formula  functional  remark  effective work function [eV]
interface between Mg$_{3}$Pt and amorphous Al$_{2}$O$_{3}$, with 2 interfacial O atoms per nm²  ML-r2SCAN  a learned potential made the glass; this method failed a lab check  3.51
Ni3Bi on amorphous ZrO2  ML-r2SCAN  a learned potential made the glass; this method failed a lab check  4.24
interface between FeSb and amorphous SiO$_{2}$  ML-r2SCAN  a learned potential made the glass; this method failed a lab check  4.50
interface between largely disordered PtY and amorphous SiO$_{2}$  ML-r2SCAN  a learned potential made the glass; this method failed a lab check  3.20
interface between AlOs and amorphous HfO$_{2}$, with 4.5 interfacial O atoms per nm²  ML-r2SCAN  a learned potential made the glass; this method failed a lab check  4.10
interface between crystalline W$_{3}$YN$_{4}$ and amorphous Al$_{2}$O$_{3}$, with 4.5 interfacial O atoms per nm²  ML-r2SCAN  a learned potential made the glass; this method failed a lab check  4.45
interface between CoCd and amorphous Al$_{2}$O$_{3}$  ML-r2SCAN  a learned potential made the glass; this method failed a lab check  3.87
interface between crystalline Ta$_{3}$V and amorphous HfO$_{2}$, with 2 interfacial O atoms per nm²  ML-r2SCAN  a learned potential made the glass; this method failed a lab check  3.84
interface between Ga$_{3}$Ca and amorphous ZrO$_{2}$  ML-r2SCAN  a learned potential made the glass; this method failed a lab check  3.57
interface between NbTa and amorphous ZrO$_{2}$, with 7 interfacial O atoms per nm²  ML-r2SCAN  a learned potential made the glass; this method failed a lab check  4.04
interface between Pb$_{3}$Co and amorphous HfO$_{2}$  ML-r2SCAN  a learned potential made the glass; this method failed a lab check  4.17
interface between GaAl and amorphous Al$_{2}$O$_{3}$  ML-r2SCAN  a learned potential made the glass; this method failed a lab check  3.80
interface between crystalline Hf$_{3}$TaC$_{4}$ and amorphous ZrO$_{2}$  ML-r2SCAN  a learned potential made the glass; this method failed a lab check  4.00
interface between Si$_{3}$Tl and amorphous SiO$_{2}$  ML-r2SCAN  a learned potential made the glass; this method failed a lab check  3.86
interface between HfTi and amorphous ZrO$_{2}$  ML-r2SCAN  a learned potential made the glass; this method failed a lab check  3.73
interface between Sb$_{3}$Al and amorphous Al$_{2}$O$_{3}$, with 2 interfacial O atoms per nm²  ML-r2SCAN  a learned potential made the glass; this method failed a lab check  4.28
crystalline PtTa on amorphous HfO2 with 2 O/nm² between them  ML-r2SCAN  a learned potential made the glass; this method failed a lab check  4.30
crystalline Ta3MoN4 on amorphous ZrO2 with 2 O/nm² between them  ML-r2SCAN  a learned potential made the glass; this method failed a lab check  4.23
interface between largely disordered Zr$_{3}$Pt and amorphous HfO$_{2}$  ML-r2SCAN  a learned potential made the glass; this method failed a lab check  3.56
interface between Pt$_{3}$Lu and amorphous Al$_{2}$O$_{3}$  ML-r2SCAN  a learned potential made the glass; this method failed a lab check  4.68
interface between Zr$_{3}$Si and amorphous HfO$_{2}$, with 4.5 interfacial O atoms per nm²  ML-r2SCAN  a learned potential made the glass; this method failed a lab check  3.61
crystalline Ta3HfN4 on amorphous Al2O3  ML-r2SCAN  a learned potential made the glass; this method failed a lab check  4.72
interface between Pt$_{3}$La and amorphous SiO$_{2}$  ML-r2SCAN  a learned potential made the glass; this method failed a lab check  3.74
crystalline Al3NbN4 on amorphous HfO2 with 7 O/nm² between them  ML-r2SCAN  a learned potential made the glass; this method failed a lab check  4.60